These calculated values have been blurred a little, so none is exact

{"compound": "m-hafnium oxide", "system": "aluminum–sulfur complex (AlHf–SO)", "method": "approximate HSE06", "remark": "the host may rearrange around Al_Hf–S_O(+5); Al_Hf–S_O(+5) may not be converged; a level of Al_Hf–S_O may be missing", "(5+/3+) charge transition level above the VBM [eV]": 1.02}